Approximate values from a learned model for possibly hypothetical materials:

Ba4SnP4 (P-43n) (at 300 K) was studied in ML-r2SCAN+rVV10, where its median speed (heat carriers) equals 2.02 km/s.
Within ML-r2SCAN+rVV10, CeLi2Cs2S4 (No. 12) is found to have a magnetisation of 0.010 T.
Within ML-r²SCAN, Ca12Sr3Ba (No. 123) is found to have a density of 1.96 g/cm³.
Sc2YGeC (No. 123) was studied in ML-r²SCAN, where its colour CIELAB (L*) equals 71.7.